Formula & Space group & Method & F_vib(298 K) [meV per atom] \\
\hline
MnSnTiO₆ & P4₂nm & ML-r²SCAN+U & 55 \\
Ba₂ZnCuO₆ & R3̄m & ML-r2SCAN meta-GGA & 15 \\
Hf₃Th₆AlBiO₂₁ & C2/c & ML-r2SCAN meta-GGA & 27 \\
Ba3CaGe2O8 & P21/c & ML-r²SCAN+U & 15 \\
Ca2Zn6Te2MoO17 & P21 & ML-r2SCAN meta-GGA & 35 \\
BaCa₄TiO(PO₄)₄ & P42₁2 & ML-r2SCAN meta-GGA & 57 \\
Sr₂ZnSbO₆ & R3̄m & ML-r2SCAN meta-GGA & 16 \\
Rb3Au2F9 & P63/mmc & ML-r²SCAN+U & -19 \\
ZrWO₅ & P2₁/c & ML-r2SCAN meta-GGA & 44 \\
CsRbSb₂O₄ & Cmce & ML-r2SCAN meta-GGA & -10 \\
B₃H₅KN₂O₅ & Pnnm & ML-r²SCAN+rVV10 & 167 \\
YNbAgSeSO₂ & P2₁2₁2 & ML-r²SCAN+rVV10 & -2 \\
Hf4NiP & P4/mcc & ML-r2SCAN meta-GGA & -31 \\
PbGeOS & Pbcm & ML-r2SCAN meta-GGA & -21 \\
Cs2HgGeTe4 & Fddd & ML-r²SCAN+rVV10 & -86 \\
TbCuFe₅O₁₀ & Ibam & ML-r2SCAN meta-GGA & 39 \\
BiAt3 & R-3 & ML-r²SCAN+rVV10 & -100 \\
La₂NiRhO₆ & P2₁/c & ML-r2SCAN meta-GGA & 24 \\
Ba₂Ti₃O₈ & Cmmm & ML-r2SCAN meta-GGA & 30 \\
CsCaH₃ & P6₃/mmc & ML-r2SCAN meta-GGA & 57 \\
NbNi4Ge & Cmmm & ML-r2SCAN meta-GGA & -13 \\
Y₆BaSi₂S₁₄ & P3 & ML-r2SCAN meta-GGA & -2 \\
V₂Sb & P3̄1m & ML-r2SCAN meta-GGA & -12 \\
ZnNiMn₃O₈ & R3̄m & ML-r²SCAN+U & 57 \\